Approximate values from a learned model for known or invented materials (not simulated directly).

Calculations on amorphous Ga0.6Er0.4O1.09P0.27 on 4H-SiC with ML-r²SCAN with hybrid band edges (remark: a learned potential made the glass; this method failed a lab check; 4f levels left out) yield an electron tunneling barrier of -0.2 eV.
With ML-r²SCAN with hybrid band edges, we obtain for amorphous Si$_{0.6}$Dy$_{0.4}$O$_{1.8}$ on InGaAs$_{2}$ (remark: a learned potential made the glass; this method failed a lab check; 4f levels left out) an electron tunneling barrier of 3.8 eV.
With ML-r²SCAN with hybrid band edges, we obtain for amorphous La$_{0.7}$Si$_{0.3}$O$_{1.65}$ on GaAs (remark: a learned potential made the glass; this method failed a lab check) an electron tunneling barrier of 2.5 eV.
Calculations on amorphous Ca$_{2}$La$_{2}$O$_{5}$ on 1L-MoS$_{2}$ with ML-r²SCAN with hybrid band edges (remark: a learned potential made the glass; this method failed a lab check) yield an electron tunneling barrier of 3.5 eV.